# Approximate values from a learned model for real and hypothetical materials

[ML-DFT-HSE06] orthorhombic LiCrFeF9 (Pca2_1): electronic permittivity = 2.5
[ML-DFT-r2SCAN] orthorhombic AcScO3 (Ibca): electronic permittivity = 4.3
[ML-DFT-r2SCAN] NiCd4Te5 (I-4m2): electronic permittivity by r2SCAN = 9
[ML-DFT-HSE06] orthorhombic BaSnOS (Pbcm): electronic permittivity = 5.0
[ML-DFT-r2SCAN] Ba4Pr2AlInSe10 (Pma2): electronic permittivity by r2SCAN = 6.0
[ML-r2SCAN and r2SCAN+rVV10] RbCl2Br (Pnma): electronic permittivity = 3.2
[ML-DFT-r2SCAN] cubic SnReF6 (Fm-3m): electronic permittivity = 2.5
[ML-DFT-HSE06] NbVO5 (P4/n): electronic permittivity = 4.7
[ML-DFT-r2SCAN] orthorhombic SrBeGa2SnO7 (C222_1): electronic permittivity by r2SCAN = 3.4
[ML-DFT-r2SCAN] BaCd5S7O10 (P3m1): electronic permittivity = 3.8
[ML-DFT-HSE06] zinc-blende aluminum antimonide: electronic permittivity = 10
[ML-r2SCAN+U and HSE06] Ca4MgCoSi4O14 (P-4): electronic permittivity = 2.8
[ML-DFT-HSE06] monoclinic NiSnF4 (C2/c): electronic permittivity = 3.0
[ML-DFT-r2SCAN] triclinic Er2O2Se (erbium oxyselenide) (P1): electronic permittivity = 5.2
[ML-DFT-r2SCAN] monoclinic SrSn(TeO3)2 (C2/c): electronic permittivity = 4.0
[ML-HSE06, on the structure from r2SCAN] CaPbSe3 (P-1): electronic permittivity in HSE06 = 9